Er2Zr4NiMo2 (space group No. 38) by ML-r²SCAN (remark: 4f moments left out) -> log-log slope of magnetic moment versus volume 4.1
MgFeAl2Cr2O8 (space group No. 44) by ML-r²SCAN -> log-log slope of magnetic moment versus volume 0.2
Sr2HoReO6 (space group No. 225) by ML-r²SCAN (remark: 4f moments left out) -> log-log slope of magnetic moment versus volume 0.2
Ni2PtCu3 (space group R-3m) by ML-r²SCAN -> log-log slope of magnetic moment versus volume 1.5
Ti2Al2Si2OsPt4 (space group No. 121) by ML-r²SCAN -> log-log slope of magnetic moment versus volume 2.6
Gd3PrO6 (space group Cmc21) by ML-r²SCAN (remark: 4f moments left out) -> log-log slope of magnetic moment versus volume 0.0
NaIrBi (space group No. 129) by ML-r²SCAN -> log-log slope of magnetic moment versus volume 2.0
Ca2TbMg2Sc8Ni4Ag (space group No. 115) by ML-r²SCAN (remark: 4f moments left out) -> log-log slope of magnetic moment versus volume 1.4